Estimates for ideal, clean interfaces

Task: estimate the ML-estimated r2SCAN+rVV10 result for Li(110)/MoB(112) (remark: this method has passed no lab check, and failed one on pairs that react).
Answer: W_sep 2.39 J/m²

Q: What does ML-estimated r2SCAN+rVV10 give for YRh2(100) covered by ZrMo2(110)?
A: The W_sep is 4.2 J/m².

Task: estimate the ML-estimated r2SCAN+rVV10 result for Ba2NF(0001) covered by Na(100) (remark: this method failed a lab check: work of separation).
Answer: W_sep 0.42 J/m²

Q: What does ML-estimated r2SCAN+rVV10 give for Er(0001) covered by TiH2(112)?
A: The W_sep is 2.56 J/m².